ML-DFT (r2SCAN) predicts that Sr2TiO4 in P2_1/c has an average electron effective mass of 1.20 m_e.
ML-DFT (r2SCAN) predicts that La3ZrSi3 in C2/m has a predicted band gap Eg of 0.00 eV.
ML-DFT (r2SCAN) gives LaPd3Si2 in P6/mmm a predicted band gap Eg of 0.00 eV.
ML-DFT (r2SCAN) gives CoPtSi4 in P4/mmm a G of 53 GPa.
ML-r²SCAN on a learned potential's paths predicts that Ba migration by the interstitial mechanism in BaZrO4 in P3m1 (charge: 2, path: the easiest) has a barrier height for migration of 0.55 eV.
ML-DFT (r2SCAN) predicts that SrPdAl2(212) surface in P4/mmm has a surface energy per unit area of 0.83 J m-2.
ML-DFT (r2SCAN) gives Cs2RbNd3P12O36 in P21/c a hole eff. mass of 35 m_e.
ML-r²SCAN+rVV10 predicts that Si-H glass (36 at.% H, balance Si, mass density 1.873 g cm⁻³) (remark: a learned potential made the glass) has a Young's modulus of 59 GPa.
ML-DFT (r2SCAN) predicts that the dilute limit of Ag doping in Hf in P6_3/mmc has an impurity solution energy relative to its pure element of 0.45 eV.
ML-G0W0 with spin-orbit coupling gives RbScGeTe3 in P-1 a predicted band gap Eg of 1.62 eV.
ML-DFT-PBEsol gives Zr5B6 in Cmmm a resistivity ρ at 300 K of 19.4 μΩ cm.
ML-r²SCAN+rVV10 gives BaMgV3O8(31-1) surface in C2/m an ionization potential of 4.64 eV.
ML-DFT (r2SCAN) predicts that amorphous Si74La13Sc13 oxide (remark: a learned potential made the glass) has a form. energy of -3.11 eV/atom.
ML-r²SCAN+U predicts that Gd2AlNbO7 in P-1 has a G of 88 GPa.
ML-r²SCAN+rVV10 predicts that neutral V_P in ordered In0.75Al0.25P in I-42m (P-rich) has an E_form of 3.37 eV.
ML-r²SCAN+rVV10 gives the 6H SiC(0001)B/GdVSe4(110) [I4_1/amd] interface (remark: this method failed a lab check) a W_sep of 1.42 J m-2.
ML-hybrid DFT (HSE06) gives C8H8N2In in P-1 a predicted band gap Eg of 3.35 eV.
ML-HSEsol gives KZnP in P4_2/nnm an optical permittivity ε_opt of 6.29.
ML-r²SCAN+U gives BaYFe4O7 in P2_1 (remark: without LO-TO splitting) an ω_max(Γ) of 675 cm^-1.
ML-r²SCAN+rVV10 predicts that C24H20BN10O2 in P-1 has an average electron effective mass of 7.9 m_e.
ML-hybrid DFT (HSE06) predicts that Cs3CaTe3As5 in P1 has a predicted band gap Eg of 1.53 eV.
ML-DFT (r2SCAN) gives Ti4BN2(101) surface in C2/m a surface energy per unit area of 1.97 J m-2.
ML-hybrid DFT (HSE06) predicts that N_O in Sn2(SO4)3 in P-1 (remark: further charges may be stable) has a transition level ε(0/-1) measured from the VBM of 1.26 eV.
ML-hybrid DFT (HSE06) predicts that LiScBr4 in R-3m has a predicted band gap Eg of 3.81 eV.